Estimates, from a fitted model

ML-estimated electron affinity E_A [eV]:
Zn0.47Sn1.53N2 4.15
Sn0.96Mo0.04Se2 5.21
FeGe2Se3 4.34
cubic GeH6I3CN (space group Pm-3m) 3.87
Ba2Ag2Te2S 2.47
Eu9DyGa6SbP12 3.18
monoclinic Na3AgC4N4O4 (space group P21/c) 1.97
RbGaBr4 2.79